Rough figures, taken from calculations and perturbed at random

crystal  space group  case  theory  remark  result
hafnon (HfSiO4)  -  Y_Hf-H_i complex  approximate HSE06  -  transition level below conduction band (+1/0) 7.31 eV
C  Fd-3m  substitutional Si on the C site paired with the S_C substitutional defect at nearest-neighbour distance  approximate HSE06  -  binding energy for all-neutral constituents -0.04 eV
α-quartz SiO2  -  nearest-neighbour configuration of the Sn_Si substitutional defect and the Si vacancy  approximate HSE06  Sn_Si–v_Si(-1) can rearrange into a lower defect; Sn_Si–v_Si can rearrange into a lower defect  binding energy (positive if they attract) (Fermi level at mid-gap) 2.51 eV
Hf0.5Zr0.5O2 in hafnia's polar orthorhombic form, with Hf and Zr in alternate (001) planes  -  Al_Zr-N_O complex  approximate HSE06  -  association energy for Al_Zr(-1) + N_O(+2) → Al_Zr–N_O(+1) 1.69 eV
BAs  -  substitutional Hf on the B sublattice diffusing with a B vacancy in charge state -2, zinc-blende  approximate r2SCAN  In r2SCAN the search met a form with two or more host atoms on other elements' sites, 1.5 eV under the path's top; In r2SCAN, at the lowest form, the triplet lies only +0.37 eV from the closed shell before it relaxes, and it has a path only in the smaller cell  long-range migration barrier (in all three dimensions) 3.14 eV
ZnTe  F-43m  Al on the Zn sublattice in the first coordination shell of the Cl_Te substitutional defect  approximate HSE06  the host may rearrange around Al_Zn–Cl_Te(0); Al_Zn–Cl_Te can rearrange into a lower defect  binding energy (positive if they attract) (between neutral defects) 1.48 eV
Y2O3  Ia-3  interstitial sulfur diffusion, bixbyite, charge -2  approximate r2SCAN  In r2SCAN a form with the displaced host atom further from the guest, or the host further rearranged, lies up to 1.1 eV below the lowest compact form  diffusion barrier (in all three dimensions) 1.42 eV
La2O3  P-3m1  migration of interstitial calcium, hexagonal, charge +2  approximate r2SCAN  -  migration enthalpy (within the (0 0 1) plane) 1.36 eV
zinc-blende GaSb  -  Zn at a Ga site next to the Sb vacancy  approximate HSE06  the host may rearrange around Zn_Ga–v_Sb(-2)  0/-2 ionization level above the VBM 0.78 eV
SiC  F-43m  O interstitial in the 0 charge state, 3C  approximate r2SCAN  r2SCAN's barrier changed by +0.33 eV from the smaller supercell to the larger, so it may not be converged in the cell's size  kinetic barrier to long-range diffusion (in all three dimensions) 3.08 eV
InGaAs2  P-4m2  Si migration by the interstitial mechanism, ordered zinc-blende, charge +2  approximate r2SCAN  -  rate-limiting migration barrier (within the (0 0 1) plane) 0.47 eV
Si2N2O  Cmc21  N substituting for O with one O atom in place of a host N atom as its nearest neighbour  approximate HSE06  -  binding energy for N_O(0) + O_N(+1) → N_O–O_N(+1) 0.09 eV
HfO2  Pca21  nearest-neighbour pair of a vacant Hf site and Si on the Hf sublattice  approximate HSE06  the host may rearrange around Si_Hf–v_Hf(0); v_Hf(0) can rearrange into a lower defect; the host may rearrange around v_Hf(0); v_Hf can rearrange into a lower defect  stabilization energy of the pair in Si_Hf(0) + v_Hf(0) → Si_Hf–v_Hf(0) 1.38 eV
bixbyite In2O3  Ia-3  H_i-H_i complex  approximate HSE06  -  neutral-state association energy -0.33 eV
silicon  -  complex of a B_Si substitution and a Li_i interstitial  approximate HSE06  -  E_B (neutral) 1.57 eV
monoclinic ZrO2  -  substitutional Y on the Zr site immediately neighbouring one F atom in an interstitial position  approximate HSE06  Y_Zr–F_i(0) can rearrange into a lower defect; the host may rearrange around Y_Zr–F_i(0); Y_Zr–F_i can rearrange into a lower defect  transition level above valence band (0/-2) 2.48 eV
α-Al2O3  -  C_Al-Zr_Al complex  approximate HSE06  C_Al–Zr_Al(-3) has rearranged away from the named sites; the host may rearrange around C_Al–Zr_Al(-3); C_Al–Zr_Al(-4) has rearranged away from the named sites; the host may rearrange around C_Al–Zr_Al(-4)  -3/-4 level relative to the VBM 6.08 eV
BN  P63/mmc  Mn_i(+2), hexagonal, unpaired electrons: 5  approximate HSE06  -  migration barrier (within the (0 0 1) plane) 0.47 eV
Co  P63/mmc  Cu_Co with a neighbouring V_Co, hcp  approximate r2SCAN  -  rate-limiting migration barrier (in all three dimensions) 0.95 eV
wurtzite ZnO  P63mc  Na on Zn's site next to Na on Zn's site  approximate HSE06  a level of Na_Zn may be missing  fixed-charge binding energy for Na_Zn(-1) + Na_Zn(-1) → Na_Zn–Na_Zn(-2) -0.9 eV
zinc-blende AlAs  F-43m  first-neighbour pair formed by one C atom in place of a host As atom and an interstitial H atom  approximate HSE06  -  pair binding energy for a Fermi level at the conduction band's bottom -0.12 eV
beta-Ga2O3  -  Fe_Ga-Mg_Ga complex  approximate HSE06  -  complex binding energy for total charge -1 0.43 eV
zinc-blende InP  -  complex of a single P atom replacing In and N on the P sublattice at nearest-neighbour separation  approximate HSE06  -  binding energy (positive if they attract) (Fermi level at the valence band's top) -0.08 eV
zinc-blende GaAs  -  complex of Zn substituting for Ga and a missing Ga atom  approximate HSE06  Zn_Ga–v_Ga(0) can rearrange into a lower defect; the host may rearrange around Zn_Ga–v_Ga(0); Zn_Ga–v_Ga can rearrange into a lower defect; v_Ga can rearrange into a lower defect  Fermi-level-dependent binding energy at the valence band's top 0.43 eV
CdTe  -  As substituting Te and migrating via a Te vacancy carrying total charge +1, zinc-blende  approximate r2SCAN  -  energy barrier for diffusion (excluding formation) (in all three dimensions) 1.73 eV
diamond-cubic Ge  Fd-3m  Al on Ge's site next to N on Ge's site  approximate HSE06  -  binding energy of the pair in charge state 0 1.31 eV
rutile SnO2  -  V_O defect next to Zn substituting for Sn  approximate HSE06  -  complex binding energy for total charge +1 1.94 eV
W  Im-3m  Sn_W–V_W complex, bcc  approximate r2SCAN  -  hopping barrier for long-range diffusion (in all three dimensions) 2.23 eV
quartz-type GeO2  -  single Hf atom replacing Ge next to an empty Ge lattice site  approximate HSE06  Hf_Ge–v_Ge(-2) can rearrange into a lower defect; v_Ge can rearrange into a lower defect  complex binding energy for total charge -2 1.62 eV
fluorite-type NiSi2  -  Pd on Ni moving with a neighbouring V_Ni  approximate r2SCAN  In r2SCAN the search met a form with two or more host atoms on other elements' sites, 2.0 eV under the path's top  energy barrier for diffusion (excluding formation) (in all three dimensions) 3.67 eV
wurtzite GaN  -  1NN complex of one S atom in place of a host N atom with one Sn atom in place of a host Ga atom  approximate HSE06  -  +2/+1 thermodynamic level (from VBM) 2.99 eV
TiO2  -  Pt_int(+2), anatase  approximate r2SCAN  -  long-range migration barrier (in all three dimensions) 1.78 eV